Estimated by a model fitted to DFT

formula, space group, case, functional, result
bixbyite Y2O3, -, Sn at a site normally held by Y directly beside one Si atom in place of a host Y atom, estimated HSE06, binding energy evaluated at the conduction band's bottom 0.21 eV
molybdenite (MoS2), P63/mmc, Sc on Mo's site next to Ta on Mo's site, estimated HSE06, "energy lowering upon pairing, Sc_Mo(-1) + Ta_Mo(-1) + h⁺ → Sc_Mo–Ta_Mo(-1) -0.11 eV"
Cu2O, Pn-3m, complex of an As atom occupying an O site and La replacing a Cu atom, ML-predicted HSE06, neutral-state association energy 1.73 eV
periclase (MgO), -, nearest-neighbor pair of a N_O substitution and Fe in place of one Mg atom, ML-predicted HSE06, binding energy (positive if they attract) (Fe_Mg(+1) + N_O(+1) → Fe_Mg–N_O(+2)) 0.16 eV
"zircon, ZrSiO4", -, Se on O's site next to interstitial Na, ML-predicted HSE06, binding energy for E_F pinned at the valence band's top -0.69 eV
zinc-blende GaSb, -, Ti on the Ga site beside Sc substituting for Ga, estimated HSE06, defect-pair binding energy for Sc_Ga(0) + Ti_Ga(+1) → Sc_Ga–Ti_Ga(+1) 0.04 eV
4H-SiC, -, B_C-Mg_Si complex, ML-HSE06, binding energy associated with B_C(0) + Mg_Si(+1) → B_C–Mg_Si(+1) 1.51 eV
quartz (SiO2), P3221, Mg substituting for Si paired with a Fe interstitial, estimated HSE06, E_B (neutral) 5.4 eV
alpha-SnO, -, Mo on Sn's site next to Zr on Sn's site, surrogate HSE06, binding energy (positive if they attract) (Mo_Sn(0) + Zr_Sn(0) → Mo_Sn–Zr_Sn(0)) 0.08 eV
zinc-blende GaP, -, nearest-neighbor pair of a C_i interstitial and iron on the gallium site, ML-HSE06, pair binding energy for a Fermi level at mid-gap 0.78 eV
silicon, -, single Pd atom replacing Si as a nearest neighbour of the C interstitial, ML-predicted HSE06, energy gain upon Pd_Si(0) + C_i(0) → Pd_Si–C_i(0) 1.6 eV
cubic BN, -, single Ga atom replacing B as a nearest neighbour of the Ga-on-B substitution, surrogate HSE06, binding energy (Fermi level at mid-gap) -0.28 eV
diamond, -, substitutional O on the C sublattice paired with Se on the C site, surrogate HSE06, pair binding energy for a Fermi level at mid-gap 4.53 eV
wurtzite GaN, P63mc, "Ga_i interstitial next to an extra, interstitial Ga atom", surrogate HSE06, binding energy associated with Ga_i(+2) + Ga_i(+2) → Ga_i–Ga_i(+4) -1.01 eV
2H-WS2, -, Re on W's site next to Si on W's site, estimated HSE06, binding energy (positive if they attract) (Fermi level at mid-gap) 0.96 eV
β-Ga2O3, C2/m, complex of Sc substituting for Ga and substitutional Mg on the Ga site at nearest-neighbour separation, surrogate HSE06, neutral complex dissociation energy 0.06 eV